Surrogate-model predictions

| Compound | Theory | Remark | Result |
|---|---|---|---|
| BeS (111)B covered by In (101) | surrogate r2SCAN+rVV10 | this method failed a lab check: work of separation | work of separation (WoS) 0.59 J m⁻² |
| MgAg (110) covered by Dy (101̄1) | surrogate r2SCAN+rVV10 | - | work of separation (WoS) 1.94 J m⁻² |
| RbErO₂ (101̄4) covered by Au (110) | surrogate r2SCAN+rVV10 | this method failed a lab check: work of separation | work of separation (WoS) 0.88 J m⁻² |
| t-HfO₂ (001) covered by AcH₂ (110) | surrogate r2SCAN+rVV10 | this method failed a lab check: work of separation | work of separation (WoS) 1.16 J m⁻² |
| I-4 ZnGa2Se4(100) on P4/nmm CaHBr(001) | surrogate r2SCAN+rVV10 | - | work of separation (WoS) 0.19 J m⁻² |
| BaTiF₆ (101̄0) covered by ZrS (001) | surrogate r2SCAN+rVV10 | this method failed a lab check: work of separation | work of separation (WoS) 0.55 J m⁻² |
| Ti-ended Ti₃SiC₂ (0001)/Pd (001) interface | surrogate r2SCAN+rVV10 | this method has passed no lab check, and failed one on pairs that react | interfacial cleavage energy 5.82 J m⁻² |
| CaSO₄ (001) covered by hexagonal Si₃N₄ (101̄0) | surrogate r2SCAN+rVV10 | - | work of separation (WoS) 0.71 J m⁻² |
| rhombohedral GeTe (112̄0) covered by HfS₂ (0001) | surrogate r2SCAN+rVV10 | - | work of separation (WoS) 0.3 J m⁻² |
| hexagonal GaN (101̄0) covered by NiSi₂ (111) | surrogate r2SCAN+rVV10 | this method failed a lab check: work of separation | work of separation (WoS) 2.2 J m⁻² |
| CdSnAs₂ (110) covered by NiB (010) | surrogate r2SCAN+rVV10 | this method failed a lab check: work of separation | work of separation (WoS) 1.28 J m⁻² |
| hexagonal BN (0001) covered by YH₂ (111) | surrogate r2SCAN+rVV10 | this method failed a lab check: work of separation | work of separation (WoS) 0.31 J m⁻² |
| BAs (110) covered by Ta₂Si (112) | surrogate r2SCAN+rVV10 | this method failed a lab check: work of separation | work of separation (WoS) 2.82 J m⁻² |
| P63/mmc Tm(10-10) on P4/mmm TiAl(110) | surrogate r2SCAN+rVV10 | - | work of separation (WoS) 2.53 J m⁻² |
| LaInO₃ (100) covered by Na₂S (110) | surrogate r2SCAN+rVV10 | - | work of separation (WoS) 0.83 J m⁻² |
| Fm-3m HoAs(100) on Pnma SrH2(011) | surrogate r2SCAN+rVV10 | this method failed a lab check: work of separation | work of separation (WoS) 0.86 J m⁻² |
| Sr₂NBr (0001) covered by KAuO₂ (011) | surrogate r2SCAN+rVV10 | - | work of separation (WoS) 0.48 J m⁻² |
| SiGe (110) covered by HoAs (100) | surrogate r2SCAN+rVV10 | this method failed a lab check: work of separation | work of separation (WoS) 1.22 J m⁻² |
| P6/mmm MgB2(10-10) on Pm-3m ScPt(110) | surrogate r2SCAN+rVV10 | - | work of separation (WoS) 3.36 J m⁻² |
| ZrPtGe (100) covered by Ir₃Si₄ (100) | surrogate r2SCAN+rVV10 | - | work of separation (WoS) 4.09 J m⁻² |
| Tc (0001) covered by TiSi₂ (021) [Cmcm] | surrogate r2SCAN+rVV10 | - | work of separation (WoS) 4.23 J m⁻² |
| Sr-ended SrZrO₃ (101)/Mg (0001) interface | surrogate r2SCAN+rVV10 | this method failed a lab check: a work of adhesion's change between two substrates | interfacial cleavage energy 0.72 J m⁻² |
| TiSb₂ (110) covered by NiS (112̄0) | surrogate r2SCAN+rVV10 | - | work of separation (WoS) 1.83 J m⁻² |
| P63/mcm Hf5Ge3(10-10) on I-42d CuInS2(110) | surrogate r2SCAN+rVV10 | this method failed a lab check: work of separation | work of separation (WoS) 2.73 J m⁻² |
| Im-3m Fe(100) on P63/mmc LaSeF(10-10) | surrogate r2SCAN+rVV10 | this method failed a lab check: work of separation | work of separation (WoS) 0.44 J m⁻² |
| WB (110)/Mg (0001) interface | surrogate r2SCAN+rVV10 | this method has passed no lab check, and failed one on pairs that react | interfacial cleavage energy 2.45 J m⁻² |
| CaSnF₆ (011̄2) covered by TmTl (110) | surrogate r2SCAN+rVV10 | this method failed a lab check: work of separation | work of separation (WoS) 2.4 J m⁻² |
| CoGa (110) covered by MgAu (100) | surrogate r2SCAN+rVV10 | - | work of separation (WoS) 2.49 J m⁻² |
| FeNi₃ (111) covered by SrMg (111) | surrogate r2SCAN+rVV10 | - | work of separation (WoS) 2.56 J m⁻² |
| Cs₂HgO₂ (101) covered by ErSb (100) | surrogate r2SCAN+rVV10 | this method failed a lab check: work of separation | work of separation (WoS) 0.44 J m⁻² |
| PrHg (110) covered by ScRh₃ (100) | surrogate r2SCAN+rVV10 | - | work of separation (WoS) 3.69 J m⁻² |
| Fm-3m TaN(100) on P6/mmm LaCu2(10-10) | surrogate r2SCAN+rVV10 | - | work of separation (WoS) 2.14 J m⁻² |